# Surrogate-model predictions for real and hypothetical materials (not simulated directly)

Calculations on tetragonal ScV4Pd5 (P4/mmm, No. 123) with ML-r²SCAN yield an interband ε2 (1.25 eV) of 36.8.

Calculations on tetragonal Ca2Ru5Mg9 (I4/mmm, No. 139) with ML-r²SCAN yield an interband ε2 (1.25 eV) of 21.7.

With ML-r²SCAN, we obtain for orthorhombic Ba2PdCuSn4 (Amm2, No. 38) an interband ε2 (1.25 eV) of 15.0.

With ML-r²SCAN, we obtain for CaRh2Sc10 (Cmcm) an interband ε2 (1.25 eV) of 26.7.

With ML-r²SCAN, we obtain for rhombohedral Sc5FeGe6Pd6Au4 (R3m, No. 160) an interband ε2 (1.25 eV) of 24.6.

With ML-r²SCAN, we obtain for monoclinic Ti4Cr3Fe3Au6 (C2/c, No. 15) an interband ε2 (1.25 eV) of 33.3.

With ML-r²SCAN, we obtain for orthorhombic Hf2Cu5B4 (Fmmm, No. 69) an interband ε2 (1.25 eV) of 27.6.

With ML-r²SCAN, we obtain for Cr4NiAu5 (P4/mmm) an interband ε2 (1.25 eV) of 26.6.

With ML-r²SCAN, we obtain for ZrZn2Ga2 (P4/mbm) an interband ε2 (1.25 eV) of 28.3.

Calculations on tetragonal Sr2ScPd3B4 (P-4m2, No. 115) with ML-r²SCAN yield an interband ε2 (1.25 eV) of 19.2.

With ML-r²SCAN, we obtain for Sc6PdGe2 (P-62m) an interband ε2 (1.25 eV) of 23.6.

Calculations on tetragonal Y5GeN4 (I4/m, No. 87) with ML-r²SCAN yield an interband ε2 (1.25 eV) of 10.1.